Estimated by a model fitted to DFT

HfO₂ (space group Pca2₁), (In(Hf) + Zr(Hf)) complex by estimated HSE06 → E_bind (In(Hf)′ + Zr(Hf)× -> (In(Hf)-Zr(Hf))′, positive if bound) 0.01 eV
sapphire (Al₂O₃), (W(Al) + V(O)) complex by estimated HSE06 → E_bind (neutral pair from neutral constituents, positive if bound) 1.69 eV
monoclinic ZrO2 (space group P21/c), Re on Zr's site next to Ti on Zr's site by ML-predicted HSE06 (remark: shallow levels aren't counted) → ε(2-/3-) − E_v 5.01 eV
4H-CSi, (Mg(C) + Nᵢ) complex by estimated HSE06 (remark: shallow levels aren't counted) → ε(-/2-) − E_v 2.97 eV
c-Si, substitutional S atom neighboring an interstitial vanadium atom by ML-HSE06 (remark: shallow levels aren't counted) → ε(+/0) − E_v 0.92 eV